# Machine-learning estimates

ML-r2SCAN+U predicts that trigonal CrSrSbO₆ [P312, #149] has a shear modulus G of 43 GPa.